Estimates for ideal, clean interfaces

Cd (0001)/fluorite-structured ThO2 (110) stack by ML-estimated r²SCAN+rVV10 (remark: this method failed a lab check: a work of adhesion's change between two substrates) -> reversible work per unit area to separate the interface into two free surfaces 0.68 J m⁻²